Estimated by a model fitted to DFT

formula & method & remark & ideal work of separation [J m⁻²] \\
\hline
Ce (001)/Sr-terminated SrHfO3 (101) interface & ML-estimated r2SCAN+rVV10 & this method failed a lab check: a work of adhesion's change between two substrates & 1.3 \\
orthorhombic Ni2Ge (101) on cubic BaS (100) & ML-estimated r2SCAN+rVV10 & this method failed a lab check: work of separation & 1.2 \\
cubic Nb3Pt (100) on rhombohedral InSe (0001) & ML-estimated r2SCAN+rVV10 & this method failed a lab check: work of separation & 1.9 \\
CoAl (110)/Ti-terminated PbTiO3 (100) interface & ML-estimated r2SCAN+rVV10 & this method failed a lab check: a work of adhesion's change between two substrates & 1.9 \\
TiSi2 (001) [Cmcm] on cubic NdSe (100) & ML-estimated r2SCAN+rVV10 & - & 1.5 \\
cubic ZrIr3 (110) on β-W (100) & ML-estimated r2SCAN+rVV10 & - & 6.4 \\
P63/mmc Zr(10-11) on P6/mmm YCu5(10-10) & ML-estimated r2SCAN+rVV10 & - & 3.3 \\
cubic LaPt2 (100) on tetragonal ZrH2 (101) & ML-estimated r2SCAN+rVV10 & - & 2.2 \\
orthorhombic Au2O3 (010) on cubic AgCl (110) & ML-estimated r2SCAN+rVV10 & - & 1.6 \\
cubic YSb (100) on rhombohedral Ca2Pt3O8 (0001) & ML-estimated r2SCAN+rVV10 & this method failed a lab check: work of separation & 1.3 \\
WC-type MoP (10-10) on hexagonal Nb3Te4 (10-10) & ML-estimated r2SCAN+rVV10 & - & 1.5 \\
orthorhombic ZnGeN2 (010) on chalcopyrite CaGeN2 (110) & ML-estimated r2SCAN+rVV10 & - & 1.1 \\
CsCl-type NdZn (111) on fluorite-type RaF2 (111) & ML-estimated r2SCAN+rVV10 & this method failed a lab check: work of separation & 0.9 \\
hexagonal Sr (0001) on hexagonal Dy (0001) & ML-estimated r2SCAN+rVV10 & - & 1.3 \\
cubic RbGeI3 (110) on cation-ordered rock-salt Li3NbO4 (100) & ML-estimated r2SCAN+rVV10 & - & 0.2 \\
C2/m TaAs2(20-1) on P63/mmc SrCuAs(10-12) & ML-estimated r2SCAN+rVV10 & this method failed a lab check: work of separation & 1.5 \\
orthorhombic PtGe (001) on monoclinic Hf2Te (001) & ML-estimated r2SCAN+rVV10 & - & 1.6 \\
Pm-3m ErMg(111) on Pm-3m LaSn3(111) & ML-estimated r2SCAN+rVV10 & - & 2 \\
orthorhombic Ag3AsS4 (010) on GaSe (0001) [P63/mmc] & ML-estimated r2SCAN+rVV10 & - & 0.3 \\
fcc Au (110) on cubic NaBr (100) & ML-estimated r2SCAN+rVV10 & this method failed a lab check: work of separation & 0.5 \\
cubic HfRu (100) on hexagonal Hf (10-11) & ML-estimated r2SCAN+rVV10 & - & 5.7 \\
orthorhombic YGe (111) on P-AuBr (001) & ML-estimated r2SCAN+rVV10 & this method failed a lab check: work of separation & 0.6 \\
fcc Cu (111) on hexagonal NbB2 (10-11) & ML-estimated r2SCAN+rVV10 & - & 3.2 \\
Fd-3m SrPd2(100) on Pnma CaZrO3(010) & ML-estimated r2SCAN+rVV10 & this method failed a lab check: work of separation & 1.5 \\
tetragonal CuAu (101) on hexagonal NbB2 (10-11) & ML-estimated r2SCAN+rVV10 & - & 2.6 \\
cubic SrZrO3 (100) on loellingite FeAs2 (101) & ML-estimated r2SCAN+rVV10 & - & 1.3 \\
fcc Co (110) on hexagonal BeO (11-20) & ML-estimated r2SCAN+rVV10 & this method failed a lab check: work of separation & 0.9 \\
orthorhombic Co2Si (100) on tetragonal Nb5Se4 (110) & ML-estimated r2SCAN+rVV10 & - & 2.6 \\
CsCl-type YbIn (111) on grossite CaAl4O7 (100) & ML-estimated r2SCAN+rVV10 & this method failed a lab check: work of separation & 1.4 \\
tetragonal CrO2 (100) on hexagonal TiSe (10-10) & ML-estimated r2SCAN+rVV10 & - & 2.2 \\
hexagonal Nb5N6 (10-10) on bcc Nb (100) & ML-estimated r2SCAN+rVV10 & - & 4 \\
orthorhombic Ca3SiO (110) on hexagonal MoSe2 (0001) & ML-estimated r2SCAN+rVV10 & - & 0.6 \\